Surrogate-model predictions

surrogate r2SCAN+rVV10 gives tetragonal Mo3B2 (201) on a trigonal tellurium (10-10) substrate (remark: this method failed a lab check: work of separation) an interface separation energy of 2.31 J m⁻².